TmIr4As2 in P4_2/mnm, tetragonal, migration of the Ir interstitial, path: the easiest
functional: ML-r²SCAN on a learned potential's paths
migration energy ΔEm: 1.09 eV

USO6 in P2_1/c, monoclinic
functional: ML-r²SCAN+rVV10
G: 20.4 GPa